Formula  Symmetry  Functional  Result
CaTe₂O₅  C2/c, No. 15  ML-DFT (r2SCAN)  strongest infrared line's intensity 1002 km/mol
LiSn₂F₈  P1̄, No. 2  ML-DFT (r2SCAN)  predicted band gap with spin-orbit coupling 3.26 eV